Machine-learning estimates, not calculations

formula; theory; work of separation [J/m^2]
Pm-3m TbHg(110)/Fm-3m PtSn2(110); ML-predicted r2SCAN+rVV10; 1.93